Estimates, from a fitted model

Columns: ML-estimated band gap [eV]; ML-estimated Debye temperature [K]
SrHICl2 5.50, 160
Cl3 O6 W1 Y3 3.67, 370
Ga0.9Ag0.1Nb4Se8 (F-43m, No. 216) 0.09, 250
Mo0.03O3W0.97 2.75, 400
Na6Hf6Zn3Sn2Se20 1.65, 190
CsScHgTe3 (Cmcm) 1.41, 140
InSb3Te2 0.51, 180
ZrNCl0.8Br0.2 (P4/nmm, No. 129) 2.80, 300